Surrogate-model predictions

crystal & method & remark & work of separation W_sep [J/m^2] \\
\hline
cubic iron disulfide (100) grown on orthorhombic antiperovskite Ba₃GeO (010) & estimated r²SCAN+rVV10 & - & 1.1 \\
cubic Ba₃SnO (110) grown on monoclinic zirconium tritelluride (101̄) & estimated r²SCAN+rVV10 & - & 1.1 \\
iridium (001) in contact with B-terminated aluminum diboride (0001) (aluminium diboride type) & estimated r²SCAN+rVV10 & this method has passed no lab check, and failed one on pairs that react & 4.6 \\
orthorhombic palladium monosilicide (101) grown on rhombohedral aluminum fluoride (101̄1) & estimated r²SCAN+rVV10 & this method failed a lab check: work of separation & 0.4 \\
P-6m2 NbN(10-10) on I-42d MgGeP2(101) & estimated r²SCAN+rVV10 & this method failed a lab check: work of separation & 1.2 \\
D03 triiron aluminide (100) grown on cubic copper(I) iodide (110) & estimated r²SCAN+rVV10 & this method failed a lab check: work of separation & 1.4 \\
Pm-3m TmIn3(110) on P42/mnm FeGa3(101) & estimated r²SCAN+rVV10 & this method failed a lab check: work of separation & 2.3 \\
rhombohedral sodium lutetium sulfide (101̄4) grown on cubic scandium fluoride (100) & estimated r²SCAN+rVV10 & - & 0.8 \\
cubic YZn (111) grown on hexagonal ruthenium (101̄0) & estimated r²SCAN+rVV10 & - & 3.8 \\
Pm-3m KMgF3(110) on R-3m NaN3(11-20) & estimated r²SCAN+rVV10 & - & 0.7 \\
copper (111) in contact with dititanium nitride (101) (anti-rutile type) & estimated r²SCAN+rVV10 & this method has passed no lab check, and failed one on pairs that react & 2.8 \\
tetragonal barium calcium tungstate (101) grown on trigonal praseodymium(III) oxide (0001) & estimated r²SCAN+rVV10 & - & 1 \\
rutile iridium oxide (100) grown on C15 NdPt₂ (110) & estimated r²SCAN+rVV10 & - & 3.9 \\
tetragonal iron platinum (100) grown on hexagonal Ti₂AlC (0001) & estimated r²SCAN+rVV10 & - & 4.8 \\
R-3m Bi4Se3(0001) on P6/mmm NdGa2(0001) & estimated r²SCAN+rVV10 & - & 2.4 \\
hexagonal aluminum diboride (101̄2) grown on hexagonal strontium (101̄0) & estimated r²SCAN+rVV10 & - & 2.1 \\
tetragonal pentatungsten trisilicide (100) grown on AlB2-type ThNi₂ (0001) & estimated r²SCAN+rVV10 & - & 4.4 \\
rhombohedral barium hexafluorotitanate (101̄0) grown on loellingite iron diarsenide (010) & estimated r²SCAN+rVV10 & - & 0.2 \\
body-centered tetragonal indium (101) grown on cubic titanium carbide (100) & estimated r²SCAN+rVV10 & - & 1.5 \\
tetragonal zirconium monosulfide (001) grown on tetragonal Y₂BiO₂ (101) & estimated r²SCAN+rVV10 & - & 1 \\
I4/mmm Y2BiO2(101) on Fm-3m NdSe(100) & estimated r²SCAN+rVV10 & - & 1.1 \\
tetragonal AlInP₂ (100) [zincblende (110)] grown on cubic YNiBi (110) & estimated r²SCAN+rVV10 & - & 1.4 \\
F-43m ZnS(100) on Pna21 CdP2(100) & estimated r²SCAN+rVV10 & - & 1 \\
cubic lanthanum antimonide (100) grown on tetragonal iron(II) fluoride (110) & estimated r²SCAN+rVV10 & this method failed a lab check: work of separation & 1.1 \\